Estimates, from a fitted model

Each compound, then its ML-estimated hardness [gigapascals]
LiReO2(AsO4): 5.8
ScBr3 (R-3): 0.99
Ba7I2N3Cl3: 2.13
Pt0.87Au0.13: 1.22
Al2FeS4: 3.76
Ta0.63Ti0.37C: 29.9
GaCTi: 7.2
Ho2Al2C3: 9.5
Al2Cd3Te2S4: 2.04
Ta3B2Rh5: 11.8
Cu0.735Ga0.71Si0.0228Ge0.2622S2: 4.22
NaSrFe1.9Ni0.1F7: 2.50
Ti0.93Nb0.07N: 21.5
Nb0.16Zr0.84B2: 22.6
Zr2TiPd4Sn4: 5.1
MnGa2: 5.1
WSi3 (I4/mmm): 11.3
SiSbRh: 8.6
TeRu6: 4.54
C0.93Hf0.2Ti0.8: 27.2
VCe: 1.45
K2EuGeO5: 4.79
GdNi4: 4.20
Ba3S1.8O0.2Cl2: 1.58
CuRe: 4.58
CaSbSe: 2.41
Si8P5: 8.2
InSbO4 (P2/c): 9.3
Ni0.06Zn0.94CO3: 4.26
SmEuAgS3: 1.88
HfCrGe: 6.6
CuZrSn: 3.91